Machine-learning estimates, not calculations

[ML-predicted r2SCAN+rVV10] silver indium telluride (001) (I-42d) with a thorium oxysulfide (001) (P4/nmm) overlayer: interface separation energy = 0.5 J m⁻²
[ML-predicted r2SCAN+rVV10] ErMg(110) (Pm-3m) with a titanium silicon carbide (0001) (P6_3/mmc) overlayer: interface separation energy = 3.5 J m⁻²
[ML-predicted r2SCAN+rVV10] terbium phosphate (100) (I4_1/amd) with a potassium hexachlorostannate (111) (Fm-3m) overlayer: interface separation energy = 0.5 J m⁻²
[ML-predicted r2SCAN+rVV10] scandium monosilicide (001) (Cmcm) with a PrCd(100) (Pm-3m) overlayer: interface separation energy = 1.9 J m⁻²